Estimates for ideal, clean interfaces

With surrogate r2SCAN+rVV10, we obtain for tetragonal Sn (110) on monoclinic CaGa4O7 (100) (remark: this method failed a lab check: work of separation) a work of separation of 1.13 J/m².